# Properties predicted by machine learning for materials that may not exist

When the Ge0.4375Si0.5625–Al0.375Ga0.625As0.75Sb0.25 heterointerface, pseudomorphic on GaAs(001) is calculated with ML-HSE06+SOC (remark: this method failed a lab check), the conduction band offset of the second layer with respect to the first layer is 0.5 eV.
When the (001) face of V3C [Pnma, orthorhombic] is calculated with ML-RPBE, the RPBE ΔE_ads(*O) is -2.6 eV.
When HfNiCuAl [Pmmm] is calculated with ML-DFT (r2SCAN), the elastic shear modulus is 58 GPa.
When AlN(0001) covered by CaAu5 is calculated with ML-DFT (r2SCAN), the interface energy E_int is 1.2 J m⁻².
We ran ML-DFT (r2SCAN) on Pt2SnO6 [Pnnm, orthorhombic] and found that its bulk modulus K is 214 GPa.
We ran ML-r²SCAN+U+rVV10 on CoPWO6 [P21212, orthorhombic] (remark: without LO-TO splitting) and found that its ω_max(Γ) is 1136 1/cm.
We ran ML-hybrid DFT (HSE06) on Na4Ni3Sn5O16 [P1, triclinic] and found that its estimated bandgap is 1.9 eV.
When amorphous Si96Y4 oxide is calculated with ML-r²SCAN+rVV10 (remark: a learned potential made the glass), the volumetric mass density is 2.3 g/cm³.
We ran ML-r²SCAN+rVV10 on the (101) face of Ba2SnS5 [I4/mmm, tetragonal] and found that its workfunction is 4.4 eV.
We ran ML-r²SCAN with HSE06 band edges on a vacant O site (VO) in CeMoO4Cl [P21/c, monoclinic] (optimal growth conditions for forming the defect) (remark: further charges may be stable) and found that its formation energy for E_F in the middle of the band gap is 1.8 eV.
When the (231) surface of Mn2Cu5Zn [Pbam] is calculated with ML-DFT (r2SCAN), the workfunction is 4.5 eV.
We ran ML-DFT (r2SCAN) on VRh3 on CdS(10-10) and found that its interface energy E_int is 0.9 J m⁻².
When the Al0.4375In0.5625P–ZnS0.125Se0.8125Te0.0625 heterointerface, pseudomorphic on GaAs(001) is calculated with ML-HSE06+SOC (remark: this method failed a lab check), the valence band offset of the first layer with respect to the second layer is 0.1 eV.
When Pd5PtRh [P4/mmm] is calculated with ML-DFT (r2SCAN), the formation energy is 0.0 eV atom⁻¹.
When β-Ga2O3(100) covered by ZrCu5 is calculated with ML-DFT (r2SCAN), the interface energy E_int is -1.1 J m⁻².
We ran ML-r²SCAN+D3 on amorphous S-Ge-Te-Ga (26 at.% Ge, 20 at.% Te and 15 at.% Ga, balance S) (remark: a learned potential made the glass) and found that its form. energy is -0.3 eV atom⁻¹.